Surrogate-model predictions

crystal, symmetry, system, theory, remark, result
HfZrO4, Pc, "N_O substitution paired with tungsten substituting for zirconium, an ordered alloy", surrogate HSE06, -, neutral binding energy 2.48 eV
germanium, -, nearest-neighbour pair of one P atom in place of a host Ge atom and substitutional S on the Ge site, ML-HSE06, shallow levels aren't counted, location of ε(+1/-1) above the valence band edge 0.74 eV
wurtzite AlN, P63mc, gallium atom occupying an aluminum site paired with a manganese atom occupying an aluminum site, estimated HSE06, -, complex binding energy for total charge 0 0.01 eV
α-Al2O3, -, Y on Al's site next to interstitial Cl, ML-predicted HSE06, -, binding energy of the pair in charge state -1 0.68 eV
zinc-blende InP, -, B on In's site next to Zn on In's site, ML-estimated HSE06, -, binding energy (positive if they attract) (between neutral defects) -0.05 eV
wurtzite ZnO, -, vacancy left by a missing Zn atom as a nearest neighbour of one Ba atom in place of a host Zn atom, ML-predicted HSE06, -, binding energy (positive if they attract) (Ba_Zn(0) + v_Zn(-2) → Ba_Zn–v_Zn(-2)) 0.77 eV
cuprite Cu2O, -, Be on Cu's site next to Si on Cu's site, ML-HSE06, -, defect-pair binding energy for Be_Cu(+1) + Si_Cu(+1) → Be_Cu–Si_Cu(+2) -0.26 eV
β-Ga2O3, -, zirconium in place of one gallium atom paired with a lithium interstitial, ML-estimated HSE06, -, "binding energy, neutral complex from neutral partners -0.39 eV"